Estimates, from a fitted model

Columns: ML-estimated band gap [eV]; ML-estimated Debye temperature [kelvin]; ML-estimated thermal conductivity [W/(m K)]; ML-estimated average volume per atom [Å³ per atom]; ML-estimated shear modulus G [GPa]
AgBiSe₁.₈S₀.₂ = 0.51 170 0.36 24.8 17.9
LiZn₀.₂₅Be₀.₇₅As = 1.75 443 5.6 15.26 48.8
Gd₀.₉₅Er₀.₀₅N = 1.35 430 6.0 15.46 103
Rb₂ZrSe₂O₆F₂ = 4.77 264 1.1 17.24 19.5
europium(III) iodide = 1.71 116 1.0 39.8 8.4
Cs₂VNaS₄ = 2.20 167 0.78 31.7 7.7
AgTl₀.₁Cu₁.₉TaS₄ = 2.61 210 2.1 22.1 17.3
Zn₃B₂N₄ = 3.16 468 6.5 11.38 52
Tl₀.₉In₀.₈₅Si₀.₁₅Se₂ = 1.82 142 0.39 28.4 12.2
Sr₂Ca₂As₂S (I4̄2d, No. 122) = 1.67 289 1.3 27.2 30.2
Zn₀.₆₇Cd₀.₃₃Se = 2.26 235 3.4 24.4 23.0
RbAuS₂ = 1.84 144 1.0 26.9 9.2
LaRh₃SeF₁₀ = 2.19 278 2.1 13.82 26.7
ZnIn₄Sb₄Se = 0.45 208 3.4 31.7 22.4
Y₄Al₁.₅Fe₀.₅O₉ (P2₁/c, No. 14) = 3.57 535 4.1 13.09 67
La₂Mg₀.₉₇Zn₀.₀₃SnO₆ = 4.70 461 3.7 12.84 76
CdSe₀.₉₆S₀.₀₄ = 1.74 183 4.8 27.9 15.7
V₀.₇Ti₀.₃O₂ = 0.71 572 3.3 10.98 70
Sn2InTe2I3 = 1.36 138 0.45 35.8 11.1
Tm₂ZnSe₄ = 1.94 223 2.1 26.0 25.7
V₁₂WO₃₃ = 2.12 442 3.2 13.02 40.0
Ag1.4Cu1.6PS4 = 2.40 268 0.59 19.15 22.9
BaCuSeO = 1.10 230 1.6 21.5 23.7
RbGaMoH₂O₆ = 4.03 299 1.6 13.82 20.0